nickel(001)/Mg-terminated potassium magnesium fluoride (001) stack by ML-r2SCAN+rVV10 (remark: this method failed a lab check) => work of separation 0.65 J m-2
tungsten(110)/potassium chloride (110) stack by ML-r2SCAN+rVV10 (remark: this method failed a lab check) => work of separation 0.54 J m-2
CuAu(101)/tantalum hemicarbide (01$\bar{1}$1) stack by ML-r2SCAN+rVV10 (remark: this method failed a lab check) => work of separation 3.10 J m-2
antimony(0001)/yttrium fluoride (010) stack by ML-r2SCAN+rVV10 (remark: this method failed a lab check) => work of separation 0.21 J m-2